Crystal & Theory & Remark & Young's modulus of elasticity [GPa] \\
\hline
amorphous Ta₇₂B₁₇Zr₁₁ & ML-DFT-r2SCAN & a learned potential made the glass; the modulus is about 15% above a fully relaxed glass's & 156 \\
amorphous In63Hf22Zn9Ga6 oxide & ML-r²SCAN+rVV10 & a learned potential made the glass & 114 \\
amorphous Si₀.₇₅Mg₀.₂₅O₀.₇N₀.₇ & ML-r²SCAN+rVV10 & a learned potential made the glass & 156 \\
amorphous Y₆₆Zr₁₉B₃Cu₁₂ & ML-DFT-r2SCAN & a learned potential made the glass; the modulus is about 15% above a fully relaxed glass's & 42 \\